Machine-learning estimates, not calculations

| Crystal | Space group | System | Theory | Remark | (+1/-1) thermodynamic transition level above the valence band edge [eV] |
|---|---|---|---|---|---|
| monoclinic HfO2 | P21/c | Zr–H complex (Zr_{Hf}–H_{i}) | ML-predicted HSE06 hybrid DFT | shallow levels aren't counted | 4 |